At the ML-r²SCAN+rVV10 level, Ba2GaAsC (space group Pmmn) shows a compression modulus of 43 GPa. According to ML-DFT (r2SCAN), the (10-14) surface of Sr3Ca2Al9 (space group R-3m) has a surface formation energy of 0.8 J m⁻². At the ML-r²SCAN+rVV10 level, K2Sr2Ir4O13 (space group R3) shows a compression modulus of 102 GPa. According to ML-r²SCAN+rVV10 with HSE06 band edges, magnesium(0001) on top of BaO-terminated barium titanate (001) has a Schottky barrier Φn of 0.5 eV. According to ML-DFT (r2SCAN), the (100) surface of HfTi4NbGaFe (space group Amm2) has a ΔE_H* (r2SCAN) of -1.2 eV. At the ML-DFT (r2SCAN) level, Fe26Zr74 glass (remark: a learned potential made the glass; the modulus is about 15% above a fully relaxed glass's) shows a modulus of elasticity in tension of 67 GPa. At the ML-DFT (r2SCAN) level, Sc17InC3N14 (space group Immm) shows an ωp of 1.5 eV. According to ML-DD-RSH-CAM, a Ge interstitial in Ge4Se9 (space group Pca2_1) (remark: further charges may be stable) has a (+/0) level relative to the valence band maximum of 1.6 eV. At the ML-r²SCAN+rVV10 level, Ru(0001) on Mo2N(100) (anti-anatase structure) (remark: this method failed a lab check) shows an ideal work of separation of 4.3 J m⁻². At the ML-r²SCAN+rVV10 level, amorphous Zr0.5Al0.25Hf0.25OxNy (N/(N+O) = 0.07) (remark: a learned potential made the glass) shows a formation energy E_f of -3.4 eV atom⁻¹. According to ML-RPBE, the (310) surface of Co3Ge4 (space group C2/m) has a ΔE_N (RPBE) of 0.5 eV. At the ML-DFT (r2SCAN) level, Nb4As3N (space group P6_3/mmc) shows a compression modulus of 196 GPa. According to ML-hybrid DFT (HSE06), Cl on Te's site in Hg3Be4Te7 (space group C2) (remark: further charges may be stable) has a (+/0) level relative to the valence band maximum of 1.3 eV. At the ML-r²SCAN and r²SCAN+rVV10 level, SrAg2SiSe4 (space group I222) shows a static relative permittivity of 13. According to an ML model of a dielectric-dependent hybrid with spin–orbit coupling, the β-Ga1.5Al0.5O3/β-Al0.5In0.25Ga1.25O3 heterojunction on β-AlIn0.25Ga0.75O3(010) (remark: this method failed a lab check) has a conduction band step from β-Al0.5Ga1.5O3 to β-Al0.5In0.25Ga1.25O3 of -0.3 eV. At the ML-DFT (r2SCAN) level, the In–Sn antisite pair in Y2In13Sn6 (space group P4_2/mnm) (charge: 0) shows an antisite pair formation energy (nearby sites) of 0.0 eV. According to ML-hybrid DFT (HSE06), Cs2CeTe3O12 (space group R-3m) has a predicted energy gap of 3.3 eV. At the ML-DFT (r2SCAN) level, ZrP2O7 (zirconium diphosphate) (space group P2_1/c) shows a compression modulus of 43 GPa. According to ML-DFT (r2SCAN), Au in the Ta matrix (T = 400 K) has a grain boundary segregation free energy of -0.6 eV. At the ML-r²SCAN+rVV10 level, Ca3MnSe4 (space group Pmn2_1) shows a predicted energy gap of 2.6 eV. According to ML-DFT (r2SCAN), a dilute In dopant in body-centered cubic tantalum metal has a solution energy E_sol (elemental solute reference) of 0.1 eV. At the ML-DFT (r2SCAN) level, amorphous Sb12Se66Si22 (remark: a learned potential made the glass) shows a static k value of 9. According to ML-hybrid DFT (HSE06), NaLa2NbO6 (space group P2_1/c) has a predicted energy gap of 5.3 eV. According to ML-r²SCAN+rVV10 with HSE06 band edges, P-site Ge in In3AsP2 (space group Cc) (at the allowed chemical potentials that minimize its formation energy) (remark: further charges may be stable) has a midgap formation energy of 0.7 eV.